# Values estimated by a neural network for possibly hypothetical materials (not simulated directly)

Compound & Theory & Remark & Result \\
\hline
cubic Cu$_3$Au (100)/cubic NaBr (100) & ML-r²SCAN+rVV10 & this method failed a lab check & work of separation 0.5 J/m² \\
Pd (001) on top of Sc$_2$O$_3$ (110) & ML-r²SCAN+rVV10 & this method failed a lab check & work of separation 1.4 J/m² \\
amorphous silicon magnesium tantalum titanium oxynitride (Mg/(Si+Mg+Ta+Ti) = 0.11, Ta/(Si+Mg+Ta+Ti) = 0.09, Ti/(Si+Mg+Ta+Ti) = 0.08, N/(N+O) = 0.05) & an ML model of a learned potential & - & density 2.9 g/cm³ \\
amorphous yttrium silicon oxynitride (Si/(Y+Si) = 0.27, N/(N+O) = 0.27) & an ML model of a learned potential & - & density 4.6 g/cm³ \\